* In14H30La4O10 (P-1, #2): ML-r2SCAN+rVV10 cell volume per atom 13.8 Å3/atom
* Ni2Pd3Zn (Cmmm, #65): ML-r²SCAN cell volume per atom 13.3 Å3/atom